Output of a DFT surrogate for materials that may not exist (not calculations)

crystal; symmetry; method; shear elastic modulus [GPa]
Co₂PdRhSe₈; P6₃/mmc; ML-r²SCAN+rVV10; 30.2